InAl2AsP2 (Cmc2_1) by ML-r2SCAN+rVV10 → static dielectric constant 10.9